the tetragonal CuGaSe2 (101)/tetragonal La2Pd2O5 (100) interface was studied in ML-r²SCAN+rVV10 (remark: this method failed a lab check), where its work of separation (WoS) equals 0.95 J/m^2.
the orthorhombic SrH2 (001)/tetragonal FePt (101) interface was studied in ML-r²SCAN+rVV10 (remark: this method failed a lab check), where its work of separation (WoS) equals 1.89 J/m^2.